amorphous 51SiO<sub>2</sub>·44.8ZnO·4.2Al<sub>2</sub>O<sub>3</sub> was studied in ML-r2SCAN+rVV10 (remark: a learned potential made the glass), where its cation coordination number (mean) equals 4.09. amorphous 60SnO<sub>2</sub>·40ZrO<sub>2</sub> was studied in ML-r2SCAN+rVV10 (remark: a learned potential made the glass), where its cation coordination number (mean) equals 6.14.